Surrogate-model predictions for known or invented materials (not first-principles results):

Formula, Symmetry, Functional, 700–1350 nm absorption cross section per volume of a sphere in water in the small-particle limit [μm²/μm³]
Sr5Mg4In, P4/mmm, ML-DFT-r2SCAN, 9.3
MgZn3Al2, C2/c, ML-DFT-r2SCAN, 1.15
In12Co7Te3W, P4/mmm, ML-DFT-r2SCAN, 4.35
Sr3In3Fe2Ni9, Pc, ML-DFT-r2SCAN, 5.20
Zr10Ti3V4Mo5, P-31m, ML-DFT-r2SCAN, 4.03
Nb2Al10SnIr12Pd8, P-4m2, ML-DFT-r2SCAN, 4.50
ThRu3C, Pm-3m, ML-DFT-r2SCAN, 6.02
Nb3Hf, Fm-3m, ML-DFT-r2SCAN, 3.49
Zr3Pt5, P4/mmm, ML-DFT-r2SCAN, 7.91
Nb2AuSn, I4/mmm, ML-DFT-r2SCAN, 5.23
Y6C2OK2, C2/m, ML-DFT-r2SCAN, 11.2
Ti3Hf3Sb2, R32, ML-DFT-r2SCAN, 4.78